ML-r²SCAN+rVV10 predicts that Mg4(NO3)(OH)5F2 (P1, No. 1) has a G of 19.8 GPa.
ML-r²SCAN+rVV10 gives V2Ni9AgGeRh (Amm2) a G of 90 GPa.
ML-r²SCAN+U+rVV10 predicts that CaSeO3 (Pnma, No. 62) has a G of 37.8 GPa.
ML-DFT-r2SCAN gives TiPd14Sn (P4/mmm) a G of 52 GPa.
ML-DFT-r2SCAN gives ScZr3Co8 (R-3, No. 148) a G of 59 GPa.
ML-DFT-r2SCAN gives Co2V4O9 (P-3c1, No. 165) a G of 79 GPa.
ML-DFT-r2SCAN gives AgBi2Cu3O7 (P2/m, No. 10) a G of 28.2 GPa.
ML-r²SCAN+rVV10 gives CdSc4S7 (Cm, No. 8) a G of 37.7 GPa.